Crystal & Space group & Functional & Effective mass of conduction electrons within the a–b plane [m0] \\
\hline
PaMn2LaO8 & I-4 & ML-r²SCAN+U & 8 \\
SnAu2I4 & P-42m & ML-r²SCAN+rVV10 & 0.5 \\
MgMnCl6 & P-31m & ML-r²SCAN+U+rVV10 & 8 \\
AgSrSBr & R-3m & ML-r²SCAN+rVV10 & 0.3 \\
ScMgGeCl & R-3m & ML-r²SCAN+rVV10 & 0.5 \\
NaIF8 & P4/nmm & ML-DFT-r2SCAN & 1.1 \\
ScNaSe2 & R-3m & ML-r²SCAN+rVV10 & 0.6 \\
Zn3Ba2As2O2 & I4/mmm & ML-DFT-r2SCAN & 0.16 \\
DyNaO2 & R-3m & ML-r²SCAN+rVV10 & 0.5 \\
CrTmSe3 & R-3 & ML-DFT-r2SCAN & 1.0 \\
MgK3H5 & I4/mcm & ML-DFT-r2SCAN & 1.3 \\
Mg7H12F2 & P-6 & ML-DFT-r2SCAN & 1.8 \\
Sr4SiAs4 & P4_2/nmc & ML-r²SCAN+rVV10 & 0.5 \\
ordered GaAs0.75P0.25 & I-42m & ML-DFT-r2SCAN & 0.10 \\
NiK3LiO6 & R-3c & ML-DFT-r2SCAN & 6 \\
TaCs2I2Cl4 & I4/mmm & ML-r²SCAN+rVV10 & 3 \\
RbNaPtF6 & P312 & ML-DFT-r2SCAN & 17 \\
Ca4As2S & I4/mmm & ML-r²SCAN+rVV10 & 0.4 \\
ordered Hg0.5Zn0.5O & R-3m & ML-DFT-r2SCAN & 0.5 \\
ScGdCO & R-3m & ML-DFT-r2SCAN & 0.28 \\
IrS2O6 & R3 & ML-r²SCAN+rVV10 & 9 \\
PuCe4S10 & I4/m & ML-DFT-r2SCAN & 29 \\
AgSn2As3O12 & R-3c & ML-DFT-r2SCAN & 0.3 \\
AgCsF6 & R-3m & ML-DFT-r2SCAN & 5 \\
TcHg2I6 & R-3 & ML-r²SCAN+rVV10 & 2.5 \\
Na2AgRbTe2 & P4mm & ML-r²SCAN+rVV10 & 0.20 \\
Bi3Ag3ZrTe8 & R3m & ML-r²SCAN+rVV10 & 0.5 \\
GaAlBeSe4 & R3 & ML-r²SCAN+rVV10 & 0.3 \\
HfGaKCl6 & P-31c & ML-r²SCAN+rVV10 & 7 \\
Li2TlH9OsO9 & I4 & ML-r²SCAN+rVV10 & 6 \\
LiZr2As3O12 & R-3c & ML-DFT-r2SCAN & 2.4 \\
K4LiCuO2Se & P4/mmm & ML-r²SCAN+rVV10 & 0.8 \\